Output of a DFT surrogate for real and hypothetical materials (not simulated directly):

According to ML-DFT (r2SCAN), tetragonal MnCo5Ga4 (#123) has a specific heat at constant volume at 298 K of 0.366 J g⁻¹ K⁻¹.

At the ML-r²SCAN+U level, BaMn2Ti2O7 (Imm2) shows a specific heat at constant volume at 298 K of 0.519 J g⁻¹ K⁻¹.

According to ML-r²SCAN+rVV10, Ba15Ga2Ag3SbP10 (P-1) has a specific heat at constant volume at 298 K of 0.252 J g⁻¹ K⁻¹.

At the ML-r²SCAN+rVV10 level, rhombohedral Bi6GeS10 (#166) shows a specific heat at constant volume at 298 K of 0.244 J g⁻¹ K⁻¹.

According to ML-DFT (r2SCAN), trigonal PtCuNiAs2 (#156) has a specific heat at constant volume at 298 K of 0.254 J g⁻¹ K⁻¹.

At the ML-DFT (r2SCAN) level, Na3LiSc4Cr8O32 (C2/m) shows a specific heat at constant volume at 298 K of 0.731 J g⁻¹ K⁻¹.

According to ML-r²SCAN+rVV10, monoclinic Ba2GeTe4 (#11) has a specific heat at constant volume at 298 K of 0.199 J g⁻¹ K⁻¹.

At the ML-DFT (r2SCAN) level, orthorhombic Sr4Cr3WO16 (#65) shows a specific heat at constant volume at 298 K of 0.478 J g⁻¹ K⁻¹.

At the ML-r²SCAN+rVV10 level, BeZnSn2As4 (I-42m) shows a specific heat at constant volume at 298 K of 0.296 J g⁻¹ K⁻¹.

According to ML-r²SCAN+rVV10, CeSnI6 (P-31c) has a specific heat at constant volume at 298 K of 0.192 J g⁻¹ K⁻¹.

At the ML-DFT (r2SCAN) level, Ag2ZnSiS4 (I-42m) shows a specific heat at constant volume at 298 K of 0.410 J g⁻¹ K⁻¹.

At the ML-r²SCAN+rVV10 level, monoclinic Sr2Ga6FeTe8S5 (#4) shows a specific heat at constant volume at 298 K of 0.285 J g⁻¹ K⁻¹.

According to ML-DFT (r2SCAN), orthorhombic CsLaTa2O7 (#26) has a specific heat at constant volume at 298 K of 0.294 J g⁻¹ K⁻¹.

According to ML-r²SCAN+rVV10, tetragonal ordered AlSb0.5As0.5 (#115) has a specific heat at constant volume at 298 K of 0.355 J g⁻¹ K⁻¹.

According to ML-DFT (r2SCAN), tetragonal InHf2TaO8 (#121) has a specific heat at constant volume at 298 K of 0.292 J g⁻¹ K⁻¹.

At the ML-DFT (r2SCAN) level, Zn4YO(AsO3)3 (Cm) shows a specific heat at constant volume at 298 K of 0.477 J g⁻¹ K⁻¹.

At the ML-DFT (r2SCAN) level, triclinic Gd4Ti3O12 (#2) shows a specific heat at constant volume at 298 K of 0.380 J g⁻¹ K⁻¹.

At the ML-DFT (r2SCAN) level, rhombohedral Ag6SbAsSe6 (#146) shows a specific heat at constant volume at 298 K of 0.258 J g⁻¹ K⁻¹.

According to ML-r²SCAN+rVV10, rhombohedral Sm2MgCdTeSe4 (#160) has a specific heat at constant volume at 298 K of 0.246 J g⁻¹ K⁻¹.

At the ML-DFT (r2SCAN) level, monoclinic RbPmO2 (#15) shows a specific heat at constant volume at 298 K of 0.339 J g⁻¹ K⁻¹.

According to ML-DFT (r2SCAN), hexagonal ScZn3P3 (#194) has a specific heat at constant volume at 298 K of 0.477 J g⁻¹ K⁻¹.

At the ML-r²SCAN+U level, rhombohedral CaFe2(CO3)4 (#148) shows a specific heat at constant volume at 298 K of 0.732 J g⁻¹ K⁻¹.

According to ML-DFT (r2SCAN), tetragonal ordered FeSn0.5Ge0.5 (#129) has a specific heat at constant volume at 298 K of 0.312 J g⁻¹ K⁻¹.

At the ML-DFT (r2SCAN) level, trigonal YCuMgN2 (#156) shows a specific heat at constant volume at 298 K of 0.491 J g⁻¹ K⁻¹.

At the ML-DFT (r2SCAN) level, orthorhombic CdVO3Cl (#62) shows a specific heat at constant volume at 298 K of 0.486 J g⁻¹ K⁻¹.

At the ML-r²SCAN+U level, monoclinic Ba8V6O19 (#5) shows a specific heat at constant volume at 298 K of 0.394 J g⁻¹ K⁻¹.

At the ML-DFT (r2SCAN) level, rhombohedral Mg2CuIrO6 (#146) shows a specific heat at constant volume at 298 K of 0.469 J g⁻¹ K⁻¹.

At the ML-DFT (r2SCAN) level, hexagonal Ac2Co2I (#194) shows a specific heat at constant volume at 298 K of 0.181 J g⁻¹ K⁻¹.

At the ML-DFT (r2SCAN) level, triclinic Ra(PF6)F (#2) shows a specific heat at constant volume at 298 K of 0.436 J g⁻¹ K⁻¹.

At the ML-DFT (r2SCAN) level, hexagonal Li5NCl2 (#179) shows a specific heat at constant volume at 298 K of 1.33 J g⁻¹ K⁻¹.

According to ML-r²SCAN+rVV10, tetragonal Cu2SnO4 (#121) has a specific heat at constant volume at 298 K of 0.440 J g⁻¹ K⁻¹.

According to ML-DFT (r2SCAN), triclinic KPbP3O9 (#2) has a specific heat at constant volume at 298 K of 0.472 J g⁻¹ K⁻¹.